# Neural-network predictions for possibly hypothetical materials (not calculations)

When the interface of In0.625Al0.375As0.5625P0.4375 with GaAs, strained to InP (110) is calculated with ML-HSE06+SOC (remark: this method failed a lab check), the CBM of GaAs relative to In0.625Al0.375As0.5625P0.4375 is -0.46 eV. When the interface of CdSe with Zn0.5Cd0.5Te, strained to ZnTe (001) is calculated with ML-HSE06+SOC (remark: this method failed a lab check), the CBM of Zn0.5Cd0.5Te relative to CdSe is 1.04 eV.